Machine-learning estimates, not calculations

With ML-predicted r2SCAN+rVV10, we obtain for the ScPt3 (111)/ilmenite-type CaSnO3 (0001) interface (remark: this method failed a lab check: work of separation) a work of separation W_sep of 1.45 J/m^2. With ML-predicted r2SCAN+rVV10, we obtain for the NdS (100)/NiS (11-20) interface a work of separation W_sep of 1.88 J/m^2. With ML-predicted r2SCAN+rVV10, we obtain for Pbcn W2C(101) on Cmcm LaRh(010) a work of separation W_sep of 2.95 J/m^2. Calculations on the Hf3AlN (001)/Co3O4 (110) interface with ML-predicted r2SCAN+rVV10 (remark: this method failed a lab check: work of separation) yield a work of separation W_sep of 5.73 J/m^2. With ML-predicted r2SCAN+rVV10, we obtain for the SrZnO2 (001)/BaNiF6 (11-20) interface a work of separation W_sep of 1.57 J/m^2. With ML-predicted r2SCAN+rVV10, we obtain for the ZrSi (001)/ScRh3 (111) interface a work of separation W_sep of 4.02 J/m^2. With ML-predicted r2SCAN+rVV10, we obtain for the ZrB2 (10-11)/CoGa3 (001) interface a work of separation W_sep of 3.2 J/m^2. Calculations on the SrMg (100)/SnO2 (100) interface with ML-predicted r2SCAN+rVV10 (remark: this method failed a lab check: work of separation) yield a work of separation W_sep of 2.55 J/m^2. Calculations on the SrAg5 (11-21)/Si2N2O (100) interface with ML-predicted r2SCAN+rVV10 (remark: this method failed a lab check: work of separation) yield a work of separation W_sep of 2.67 J/m^2. With ML-predicted r2SCAN+rVV10, we obtain for the Cd (0001)/LaRh (010) interface a work of separation W_sep of 1.5 J/m^2. Calculations on the Sr2Ta2O7 (010)/hexagonal Si3N4 (10-10) interface with ML-predicted r2SCAN+rVV10 yield a work of separation W_sep of 1.77 J/m^2. Calculations on the CoSi2 (111)/MgWO4 (11-1) interface with ML-predicted r2SCAN+rVV10 (remark: this method failed a lab check: work of separation) yield a work of separation W_sep of 0.8 J/m^2.